# Machine-learning estimates (not simulated directly)

## tetragonal HgP₂ (space group P4₃2₁2), (103) surface
ML-r2SCAN results
ionization potential: 5.00 eV

## amorphous Fe60Hf21C9Co10
ML-r2SCAN results
remark: a learned potential made the glass
mass density ρm: 9.87 g/cm³

## In₀.₅Al₀.₅As₀.₃₇₅Sb₀.₆₂₅/In₀.₈₁₂₅Ga₀.₁₈₇₅As interface on GaSb(001)
ML-HSE06+SOC results
remark: this method failed a lab check
conduction band discontinuity ΔEc (positive if higher in In₀.₈₁₂₅Ga₀.₁₈₇₅As): -0.95 eV

## non-crystalline magnesium aluminum oxide (Al/(Mg+Al) = 0.16)
ML-r2SCAN results
remark: a learned potential made the glass
estimated E_gap (incl. tail states): 3.37 eV

## P63/mmc Ti(0001) on P63/mmc CuAlO2(10-10)
ML-r2SCAN+rVV10 with HSE06 band edges results
remark: this method failed a lab check
n-SBH: 1.46 eV

## tetragonal MgBr (space group I4mm)
ML-HSE06 results
estimated electronic band gap: 1.01 eV

## triclinic TiGeMo₂W₂O₁₆ (space group P1)
ML-HSE06 results
estimated electronic band gap: 3.23 eV

## tetragonal Sc₂Ta₂Al₂Fe₇W (space group P4/mmm)
ML-r2SCAN results
bulk modulus K: 179 GPa